Learned estimates of DFT results:

Ca$_{2}$CuSeS$_{4}$ in No. 121, T = 300 K; ML-r2SCAN; lattice thermal conductivity of a polycrystal with 100 nm grains 1.31 W m⁻¹ K⁻¹
TiTaP2O6 in P1, at 300 K; ML-r²SCAN+U; lattice thermal conductivity of a polycrystal with 100 nm grains 3.28 W m⁻¹ K⁻¹
CoCr2RuO6 in P63/mmc, at 300 K; ML-r²SCAN+U; lattice thermal conductivity of a polycrystal with 100 nm grains 10.7 W m⁻¹ K⁻¹
BTeF in No. 156, T = 300 K; ML-r²SCAN+rVV10; lattice thermal conductivity of a polycrystal with 100 nm grains 7.3 W m⁻¹ K⁻¹
Y$_{2}$Zr$_{2}$Te$_{7}$ in No. 227, T = 300 K; ML-r2SCAN; lattice thermal conductivity of a polycrystal with 100 nm grains 0.86 W m⁻¹ K⁻¹
BeAsS$_{3}$ in No. 12, T = 300 K; ML-r²SCAN+rVV10; lattice thermal conductivity of a polycrystal with 100 nm grains 5.6 W m⁻¹ K⁻¹
HFeO$_{3}$ in No. 62, T = 300 K; ML-r2SCAN; lattice thermal conductivity of a polycrystal with 100 nm grains 5.8 W m⁻¹ K⁻¹
Ru2ZrSn in Fm-3m, at 300 K; ML-r2SCAN; lattice thermal conductivity of a polycrystal with 100 nm grains 18.3 W m⁻¹ K⁻¹
Nb2PtO2F7 in P1, at 300 K; ML-r2SCAN; lattice thermal conductivity of a polycrystal with 100 nm grains 1.88 W m⁻¹ K⁻¹
Sr2VBiO6 in P21/c, at 300 K; ML-r2SCAN; lattice thermal conductivity of a polycrystal with 100 nm grains 1.36 W m⁻¹ K⁻¹
As$_{2}$O$_{3}$ in No. 14, T = 300 K; ML-r²SCAN+rVV10; lattice thermal conductivity of a polycrystal with 100 nm grains 1.72 W m⁻¹ K⁻¹
BaAuF in No. 63, T = 300 K; ML-r²SCAN+rVV10; lattice thermal conductivity of a polycrystal with 100 nm grains 1.82 W m⁻¹ K⁻¹